Approximate values from a learned model for real and hypothetical materials (not calculations)

We ran ML-r2SCAN with HSE06's shift on amorphous Cu74Ni14Al12 oxide (remark: a learned potential made the glass; this method failed a lab check) and found that its predicted Tauc gap is 3.26 eV.

When amorphous Si61Mg23Ge16 oxide is calculated with ML-r2SCAN with HSE06's shift (remark: a learned potential made the glass; this method failed a lab check), the predicted Tauc gap is 5.46 eV.

When amorphous Sn70P20Ni10 oxide is calculated with ML-r2SCAN with HSE06's shift (remark: a learned potential made the glass; this method failed a lab check), the predicted Tauc gap is 2.85 eV.

We ran ML-r2SCAN with HSE06's shift on glassy Bi-Zr-O (cation ratio Bi:Zr = 70:30) (remark: a learned potential made the glass; this method failed a lab check) and found that its predicted Tauc gap is 3.28 eV.

When glassy Te-Bi-O (cation ratio Te:Bi = 54:46) is calculated with ML-r2SCAN with HSE06's shift (remark: a learned potential made the glass; this method failed a lab check), the predicted Tauc gap is 3.51 eV.

When glassy Al-Si-Hf-O (cation ratio Al:Si:Hf = 60:30:10) is calculated with ML-r2SCAN with HSE06's shift (remark: a learned potential made the glass; this method failed a lab check), the predicted Tauc gap is 6.15 eV.

When glassy Hf-doped P₂O₅ (16 cation % Hf) is calculated with ML-r2SCAN with HSE06's shift (remark: a learned potential made the glass; this method failed a lab check), the predicted Tauc gap is 6.74 eV.

We ran ML-r2SCAN with HSE06's shift on amorphous Si67Al26B7 oxynitride with 45% N (remark: a learned potential made the glass; this method failed a lab check) and found that its predicted Tauc gap is 5.24 eV.

We ran ML-r2SCAN with HSE06's shift on amorphous Si30Ge21S24Se25 (remark: a learned potential made the glass; this method failed a lab check) and found that its predicted Tauc gap is 1.51 eV.

When glassy Si₃₃B₅.₄O₃₇N₂₄.₇ is calculated with ML-r2SCAN with HSE06's shift (remark: a learned potential made the glass; this method failed a lab check), the predicted Tauc gap is 5.25 eV.

We ran ML-r2SCAN with HSE06's shift on amorphous Mo76Ni16Ta8 oxide (remark: a learned potential made the glass; this method failed a lab check) and found that its predicted Tauc gap is 3.95 eV.

When glassy W₂₁.₄La₁₀.₁O₄₆.₆N₂₁.₉ is calculated with ML-r2SCAN with HSE06's shift (remark: a learned potential made the glass; this method failed a lab check), the predicted Tauc gap is 3.42 eV.

We ran ML-r2SCAN with HSE06's shift on amorphous Nb53Si32Al15 oxide (remark: a learned potential made the glass; this method failed a lab check) and found that its predicted Tauc gap is 4.44 eV.

When amorphous Ta47Si35Hf18 oxide is calculated with ML-r2SCAN with HSE06's shift (remark: a learned potential made the glass; this method failed a lab check), the predicted Tauc gap is 5.03 eV.

We ran ML-r2SCAN with HSE06's shift on glassy Al-Si-P-O (cation ratio Al:Si:P = 62:27:11) (remark: a learned potential made the glass; this method failed a lab check) and found that its predicted Tauc gap is 6.31 eV.

We ran ML-r2SCAN with HSE06's shift on glassy Ti₃₂.₄Al₂.₈O₅₆.₄N₈.₄ (remark: a learned potential made the glass; this method failed a lab check) and found that its predicted Tauc gap is 3.51 eV.

When glassy Al-Nb-Hf-O (cation ratio Al:Nb:Hf = 54:39:7) is calculated with ML-r2SCAN with HSE06's shift (remark: a learned potential made the glass; this method failed a lab check), the predicted Tauc gap is 4.38 eV.

When glassy tellurium-selenium (36 at.% Te and 64 at.% Se) is calculated with ML-r2SCAN with HSE06's shift (remark: a learned potential made the glass; this method failed a lab check), the predicted Tauc gap is 0.88 eV.

When glassy tin-germanium-sulfur (22 at.% Sn, 20 at.% Ge and 58 at.% S) is calculated with ML-r2SCAN with HSE06's shift (remark: a learned potential made the glass; this method failed a lab check), the predicted Tauc gap is 1.70 eV.

We ran ML-r2SCAN with HSE06's shift on glassy germanium-arsenic-tellurium (21 at.% Ge, 42 at.% As and 37 at.% Te) (remark: a learned potential made the glass; this method failed a lab check) and found that its predicted Tauc gap is 0.66 eV.

We ran ML-r2SCAN with HSE06's shift on amorphous Ge17As13Te70 (remark: a learned potential made the glass; this method failed a lab check) and found that its predicted Tauc gap is 0.64 eV.

When glassy Al₃₂.₃Hf₈.₁O₄₉.₅N₁₀.₁ is calculated with ML-r2SCAN with HSE06's shift (remark: a learned potential made the glass; this method failed a lab check), the predicted Tauc gap is 4.79 eV.

We ran ML-r2SCAN with HSE06's shift on glassy Al/Hf/Ba-doped ZrO₂ (8 cation % Al, 7 cation % Hf and 6 cation % Ba) (remark: a learned potential made the glass; this method failed a lab check) and found that its predicted Tauc gap is 5.18 eV.

When glassy Ba-Al-Si-O (cation ratio Ba:Al:Si = 43:32:25) is calculated with ML-r2SCAN with HSE06's shift (remark: a learned potential made the glass; this method failed a lab check), the predicted Tauc gap is 5.50 eV.